Surrogate-model predictions

We ran ML-estimated HSE06 on an I atom occupying a N site paired with S at a N site in 2H-AlN and found that its charge-conserving binding energy for I_N(+2) + S_N(+1) → I_N–S_N(+3) is -0.85 eV.
When the first-neighbour pair formed by Si at an interstitial site and an interstitial Ni atom in diamond cubic Si (space group Fd-3m) is calculated with ML-estimated HSE06, the fixed-charge binding energy for Ni_i(0) + Si_i(0) → Ni_i–Si_i(0) is 0.79 eV.
When Si on the B sublattice adjacent to Na substituting for B in h-BN (space group P63/mmc) is calculated with ML-HSE06 (remark: shallow levels aren't counted), the energy of the 0/-1 transition below the conduction band bottom is 3.54 eV.
When a nearest-neighbor pair of substitutional strontium on the zinc sublattice and silver on the zinc site in wurtzite ZnO (space group P63mc) is calculated with estimated HSE06, the association energy for Ag_Zn(+1) + Sr_Zn(0) → Ag_Zn–Sr_Zn(+1) is 0.09 eV.